Machine-learning estimates, not calculations

crystal, theory, remark, result
hexagonal MgB2 (10-11)/orthorhombic LaYO3 (001) interface, ML-estimated r2SCAN+rVV10, this method failed a lab check: work of separation, work of separation (WoS) 1.76 J m-2
Pb (001)/Ti-ended 211 MAX-structured Ti2AlN (0001) stack, ML-estimated r2SCAN+rVV10, "this method has passed no lab check, and failed one on pairs that react", interfacial cleavage energy 2.64 J m-2